crystal  space group  theory  bulk modulus [GPa]
As3BaZnZr  P2_1/m  ML-r2SCAN+rVV10  58
Mo3O32RuTa8  P1  ML-r2SCAN  102
CsRbSSeSiTe  C2/m  ML-r2SCAN+rVV10  14.4
Al2BaO3Se3Sr  P-6  ML-r2SCAN+rVV10  51.0
Bi2CaLa8NbO18  P-3c1  ML-r2SCAN  115
Cs2O2Sr  R-3m  ML-r2SCAN+rVV10  26.4
Au7MgSr2  P-1  ML-r2SCAN  73
AsHf8O9V3  Fm-3m  ML-PBEsol  224
Pt3RhTa4  C2/m  ML-r2SCAN  266
Co2GaGe  Pmn2_1  ML-r2SCAN  161
InSbSe4  I-4  ML-r2SCAN  15.0
CuMn2PdSb2  R3m  ML-r2SCAN  94